Estimates, from a fitted model

For each compound: ML-estimated band gap [electron volts]; ML-estimated melting point T_m [kelvin]; ML-estimated θ_D [K]
Li0.95Ag0.05Ba2GaS4 3.38 1539 266
Nd3.6La0.4TiSe4O4 0.51 1824 278
KInSnS3.99O0.01 2.50 988 186
CsZn4Hg9SbTe15 0.84 904 139
TiCo0.43Ni0.57O3 2.27 1774 569
Ga0.2Fe1.8O3 2.26 1690 571
CsIn0.25W1.75O6 3.47 1283 268
LiTlO3 2.21 959 302
BiOBr0.42I0.58 1.83 918 156
TiPb2O3F2 3.54 1201 238
InCu2SiS4 2.31 1327 313
Ce4InSbS9 1.91 1621 262
CaYbYTe4 1.25 1537 179
CsAs0.9P0.1H2O4 5.38 742 220
CuH4N2O8 3.35 465 315
GeZnS3 3.00 1037 271
LiGe0.5Si1.5N3 5.37 1718 854
Mg3B0.85Fe0.15H3O6 3.95 1237 644
orthorhombic Pr4VClO8 (space group Pmn21, orthorhombic) 2.89 1944 346
HfSe0.75S2.25 (space group P21/m) 1.73 1492 241
K3RbNiP2S8 2.03 981 222
Bi0.64Sb1.36Te2S 0.33 891 181
IrS1.6Ru0.4 0.64 1602 295
InErO3 3.72 2348 406